# Surrogate-model predictions for real and hypothetical materials

amorphous Cu54Si34Al12 oxide
functional: ML-r2SCAN meta-GGA
remark: a learned potential made the glass
DC dielectric constant: 8.0

Rh3Pb in contact with ZrO2
functional: ML-r2SCAN meta-GGA
remark: a learned potential made the glass; this method failed a lab check
metal gate effective work function: 4.48 eV

RhFeSc2 [Fm-3m], (100) facet
functional: ML-r2SCAN meta-GGA
work function: 3.45 eV

NbCa7Si4O17F [Pc], Al_{Si} center, growth conditions most conducive to defect formation
functional: ML-r²SCAN with HSE06 band edges
remark: further charges may be stable
formation energy (E_F = E_g/2): 0.30 eV

TmYO2BrCl [P3m1]
functional: ML-r2SCAN meta-GGA
average electron effective mass: 1.17 m₀

Pb(111) contact to monolayer MoSi2N4
functional: ML-r²SCAN+rVV10 with HSE06 band edges
remark: this method failed a lab check
φ_Bn: 0.11 eV

(SrO)0.77(BaO)0.17(HfO2)0.06 glass
functional: ML-r²SCAN+rVV10
remark: a learned potential made the glass
energy of formation ΔE_f: -2.96 eV per atom

Bi2SiSe5 [C2/m]
functional: ML-HSE06 hybrid DFT
estimated band gap E_g: 1.25 eV